Q: What does ML-r2SCAN give for AlNa2NdO10Os (P-1, No. 2) (remark: without LO-TO splitting)?
A: The highest optical phonon frequency at Γ is 896 cm^-1.

Task: estimate the ML-BEEF-vdW, on RPBE's structures result for the (001) surface of Nd12P7F2 (C2/m).
Answer: BEEF-vdW nitrogen adsorption energy E_ads -2.0 eV

Task: estimate the ML-r2SCAN result for the (111) surface of Cu3Mg (Pm-3m, No. 221).
Answer: E_ads(F) from r2SCAN -1.4 eV

Task: estimate the ML-r2SCAN result for the interface between crystalline Ti3NbN4 and amorphous Al2O3, with 4.5 interfacial O atoms per nm² (remark: a learned potential made the glass; this method failed a lab check).
Answer: effective work function (EWF) 5.3 eV

Q: What does ML-r2SCAN with HSE06 band edges give for AlP (001) with a Cu2As overlayer (remark: this method failed a lab check)?
A: The Schottky barrier height for electrons is 0.8 eV.

Task: estimate the ML-r2SCAN result for As2CuFeSr (P3m1, No. 156).
Answer: G 33 GPa

Task: estimate the ML-r2SCAN+rVV10 result for I41/amd Sn(100) on F-43m GaAs(110) (remark: this method failed a lab check).
Answer: work of separation 0.7 J m⁻²

Q: What does ML-r2SCAN give for amorphous Si80Ni13Hf7 oxide (remark: a learned potential made the glass)?
A: The static relative permittivity is 4.8.

Task: estimate the ML-r2SCAN result for the (001) surface of Bi19Mn18Ti3 (Cm, No. 8).
Answer: E_ads(O) from r2SCAN -0.5 eV

Task: estimate the ML-r2SCAN result for Nb5Si2P (I4/mcm).
Answer: G 123 GPa

Q: What does ML-r2SCAN+rVV10 with HSE06 band edges give for the 1L MoSe2/NiTe2 interface (remark: this method failed a lab check)?
A: The Schottky barrier height for electrons is 0.8 eV.

Q: What does ML-r2SCAN give for BaF20Hf2Nb2 (P-1, No. 2)?
A: The εs is 8.

Task: estimate the ML-r2SCAN with HSE06 band edges result for O-terminated diamond (001) with a V5Si3 overlayer (remark: this method failed a lab check).
Answer: Schottky barrier height for electrons 3.2 eV

Task: estimate the ML-r2SCAN+U result for Fe3O15Rh7 (P6_3/mcm, No. 193).
Answer: E_f -1.1 eV per atom

Q: What does ML-r2SCAN+rVV10 give for the hexagonal BN (0001)/TaAs (101) interface (remark: this method failed a lab check)?
A: The work of separation is 0.4 J m⁻².

Q: What does ML-PBEsol+U give for MgO6V2 (Pbca, No. 61)?
A: The εs is 14.

Q: What does an ML model of a learned potential give for a-Si-Ta-O-N (cation ratio Si:Ta = 78:22, N/(N+O) = 0.33)?
A: The density (d) is 3.8 g/cm³.

Task: estimate the ML-r2SCAN+rVV10 with HSE06 band edges result for NaCl (100)/ZnAl2S4 (110).
Answer: valence band offset of NaCl with respect to ZnAl2S4 -1.1 eV

Task: estimate the ML-r2SCAN result for Cr3GaS5 (P1, No. 1).
Answer: CBM effective mass 2.7 m0

Task: estimate the ML-r2SCAN+rVV10 with HSE06 band edges result for WP2 (021) deposited on hexagonal CdSe (10-10) (remark: this method failed a lab check).
Answer: Schottky barrier height for electrons 0.2 eV

Q: What does ML-r2SCAN give for BiLi5 (R-3m, No. 166)?
A: The E_f is -0.4 eV per atom.

Q: What does ML-r2SCAN give for amorphous Si55La37Mg8 oxide (remark: a learned potential made the glass)?
A: The energy of formation per atom is -3.3 eV per atom.

Task: estimate the ML-r2SCAN+rVV10 result for the LiI(H2O)2 homobilayer (remark: this method failed a lab check).
Answer: work of separation 0.35 J m⁻²

Task: estimate the ML-r2SCAN result for AlGaSb2 (001) with a Pt3Sn overlayer.
Answer: interface energy E_int -0.6 J m⁻²